Estimates, from a fitted model

Product: Sm3.17B0.83S6
ML-estimated bandgap: 2.64 electron volts
Product: Ba0.5Sr0.5V4O9
ML-estimated relative permittivity: 17